Provenance: each value below was estimated by a machine-learned model emulating the named method, and none was calculated or measured. Some random noise has been added.

Next is a monovacancy with two Bi and one B substituted in its first shell in silicon, where ML-HSE06 puts the total binding energy (neutral cluster relative to all its separate neutral parts, positive if bound) at about 4.2 eV.
Our ML-HSE06 estimate of the interstitial trapping energy for an extra Nb atom between lattice sites bound to a vacancy decorated with four Se on adjacent substitutional sites in Ge (Fd-3m) (remark: all defects neutral) is 1.54 eV.
Here the pair binding strength (energy by which the neutral pair lies below its separate neutral constituents) for Ge (Fd-3m) containing the Au interstitial and the W_i defect as nearest neighbours is given by ML-HSE06 as 0.7 eV.
In ML-HSE06, the neutral complex binding energy associated with an extra S atom between lattice sites directly beside W at an interstitial site in SiGe (F-43m) is 0.49 eV.
If you need the association energy (energy released on pairing, with all species neutral) for a single H atom replacing Ge as a nearest neighbour of a single Re atom replacing Si in SiGe, ordered as zinc blende (the real alloy is random), ML-HSE06 gives 2.48 eV.
The table lists the ML-HSE06 neutral-pair binding energy for substitutional Ni and the O_i defect on neighbouring sites in Si (Fd-3m) as about 0.60 eV.
